Values estimated by a neural network for materials that may not exist:

ML-r2SCAN meta-GGA gives LiPt2Sn3 [No. 194] an estimated energy band gap of 0.00 eV. ML-r2SCAN meta-GGA predicts that Hf5SnAs2 [I4/mcm] has an estimated energy band gap of 0.00 eV. ML-r²SCAN+U gives K4Fe3O2(AlO3) [No. 62] an estimated energy band gap of 1.67 eV. ML-r²SCAN+rVV10 gives Sr2Cu3Zn [No. 69] an estimated energy band gap of 0.00 eV.